Rough figures, taken from calculations and perturbed at random.

The approximate r²SCAN prediction for the [0 0 1] migration barrier of Au interstitial migration in SiO2 (P3221, α-quartz, +1 charge state) is 0.02 eV.
Within the approximate HSE approximation, the pair binding energy (isolated defects minus complex) for neutral defects for Si on Al's site next to Si on Al's site in rhombohedral LaAlO3 (R-3c) takes the value about -0.44 eV.
Note on a vertical Ca(OH)2/PtTeS heterostructure of monolayers (remark: unreliable, as it has next to no gap; this method failed a lab check: barrier for holes): valence-band offset (PtTeS minus Ca(OH)2) with approximate r2SCAN+rVV10 with HSE06 band edges is -0.5 eV.
According to approximate r2SCAN (Ansatz, on VASP's structure), the bulk-to-site segregation energy for wide sample 4 of the Si/amorphous Ti0.50Si0.50 junction with Si replaced by Se at site 1 of the film (coordination shell of 2 Ti and 4 Si) equals about -2.63 eV.
We consider TiSi2 on Si(111), with segregated Be (remark: this method failed its lab check), for which the approximate r2SCAN with HSE06 band edges Schottky barrier Φn is about 0.55 eV.
Evaluating the 3D migration barrier for Sn interstitial migration in Sc2O3 (Ia-3, bixbyite, neutral) with approximate r²SCAN gives about 2.11 eV.
